Estimated by a model fitted to DFT

Calculations on CsICl2(10-11) deposited on Bi2OS2(001) with estimated r2SCAN+rVV10 yield an interfacial work of separation of 0.27 J/m².

Calculations on cubic CuI(100) deposited on RbMnF3(100) with estimated r2SCAN+rVV10 yield an interfacial work of separation of 0.42 J/m².

With estimated r2SCAN+rVV10, we obtain for the Au(111)/rock salt-structured MgO(110) interface (remark: this method failed a lab check: a work of adhesion's change between two substrates) an interfacial work of separation of 1.3 J/m².

Calculations on VB(010) deposited on CdGeAs2(101) with estimated r2SCAN+rVV10 (remark: this method failed a lab check: work of separation) yield an interfacial work of separation of 2.62 J/m².

Calculations on Zn(0001) deposited on Ca2V2O7(100) with estimated r2SCAN+rVV10 (remark: this method failed a lab check: work of separation) yield an interfacial work of separation of 0.75 J/m².

With estimated r2SCAN+rVV10, we obtain for In(001) deposited on Cs2P3(111) (remark: this method failed a lab check: work of separation) an interfacial work of separation of 0.4 J/m².

Calculations on BaF2(110) deposited on SrS(100) with estimated r2SCAN+rVV10 yield an interfacial work of separation of 0.75 J/m².

Calculations on LaH2(111) deposited on Ti2GaN(0001) with estimated r2SCAN+rVV10 yield an interfacial work of separation of 2.24 J/m².

With estimated r2SCAN+rVV10, we obtain for SiTe2(01-11) deposited on Ti5Te4(110) an interfacial work of separation of 0.88 J/m².

With estimated r2SCAN+rVV10, we obtain for Al(111) deposited on LaCu2(0001) an interfacial work of separation of 2.63 J/m².

Calculations on AcH2(111) deposited on MgO2H2(0001) with estimated r2SCAN+rVV10 (remark: this method failed a lab check: work of separation) yield an interfacial work of separation of 0.14 J/m².

With estimated r2SCAN+rVV10, we obtain for TbHg(110) deposited on SrMnO3(110) (remark: this method failed a lab check: work of separation) an interfacial work of separation of 2.97 J/m².

With estimated r2SCAN+rVV10, we obtain for RhTe(10-10) deposited on ZrIr3(110) an interfacial work of separation of 2.91 J/m².

Calculations on the Zr(0001)/FeB-structured TiSi(210) interface with estimated r2SCAN+rVV10 (remark: this method has passed no lab check, and failed one on pairs that react) yield an interfacial work of separation of 3.42 J/m².

Calculations on t-ZrO2(001) deposited on PrAlO3(01-12) with estimated r2SCAN+rVV10 yield an interfacial work of separation of 2.03 J/m².

With estimated r2SCAN+rVV10, we obtain for HfC(100) deposited on SmSF(001) (remark: this method failed a lab check: work of separation) an interfacial work of separation of 0.93 J/m².